Surrogate-model predictions for materials that may not exist (not first-principles results):

We ran ML-r2SCAN on Ba3In2MoO9 [Immm] and found that its elastic constant (C13) is 91 GPa.
When Rh4 Sc3 Ti1 V3 Zr1 [Cmcm] is calculated with ML-r2SCAN, the elastic constant (C13) is 107 GPa.
When Sr2PtMg [C2] is calculated with ML-r2SCAN, the elastic constant (C13) is 19 GPa.
We ran ML-r2SCAN on V3Mo3Mn2 [Pmmm] and found that its elastic constant (C13) is 88 GPa.
We ran ML-r2SCAN on Bi3 Cu12 Pd18 Sb2 Te5 [P4/mmm] and found that its elastic constant (C13) is 100 GPa.
When Cu1 Ge1 Ir2 [I4/mmm] is calculated with ML-r2SCAN, the elastic constant (C13) is 213 GPa.
When Sc2 Zn1 Zr1 [P4/mmm] is calculated with ML-r2SCAN, the elastic constant (C13) is 59 GPa.
We ran ML-r2SCAN on Ba7 Br2 H12 [P-6] and found that its elastic constant (C13) is 19 GPa.
We ran ML-r2SCAN on Ca1 Ge3 Rh4 Sr2 [P-4m2] and found that its elastic constant (C13) is 77 GPa.
When As1 F5 Fe1 [C2/c] is calculated with ML-r²SCAN+rVV10, the elastic constant (C13) is 20 GPa.
When Mo1 Na1 O3 [R-3] is calculated with ML-r²SCAN+U, the elastic constant (C13) is 44 GPa.
We ran ML-r2SCAN on Al1 C1 Zr3 [Cmcm] and found that its elastic constant (C13) is 75 GPa.
We ran ML-r2SCAN on CaLaPd2Zn4 [C2/m] and found that its elastic constant (C13) is 48 GPa.
We ran ML-r2SCAN on Bi2 O4 Zn1 [P4/ncc] and found that its elastic constant (C13) is 34 GPa.
When Ge2 La2 Pd1 Sn1 [P-6m2] is calculated with ML-r2SCAN, the elastic constant (C13) is 50 GPa.
When Zn2SbCr3Te8 [R-3m] is calculated with ML-r²SCAN+rVV10, the elastic constant (C13) is 35 GPa.